Machine-learning estimates, not calculations

* rock-salt NdSb(100) grown on cubic CoSi(100): estimated r2SCAN+rVV10 work of separation per unit area 2.37 J/m^2
* Ti(0001) on HfSiO4(100) (zircon structure): estimated r2SCAN+rVV10 (remark: this method failed a lab check: a work of adhesion's change between two substrates) interface separation energy 1.95 J/m^2
* P4/nmm Ta2Se(001) on P2/c ScTaO4(110): estimated r2SCAN+rVV10 (remark: this method failed a lab check: work of separation) work of separation per unit area 0.34 J/m^2
* cubic CdSe(110) grown on trigonal SrZn₂P₂(0001): estimated r2SCAN+rVV10 work of separation per unit area 0.52 J/m^2
* Im-3m Fe(100) on Fm-3m HgF2(110): estimated r2SCAN+rVV10 (remark: this method failed a lab check: work of separation) work of separation per unit area 2.94 J/m^2
* orthorhombic PtGe₂(110) grown on half-Heusler HoAuSn(110): estimated r2SCAN+rVV10 (remark: this method failed a lab check: work of separation) work of separation per unit area 1.94 J/m^2
* trigonal PtSe₂(0001) grown on tetragonal TiAl(101): estimated r2SCAN+rVV10 work of separation per unit area 1.53 J/m^2
* hexagonal V₂AlC(0001) grown on C15 HfMo₂(110): estimated r2SCAN+rVV10 work of separation per unit area 4.77 J/m^2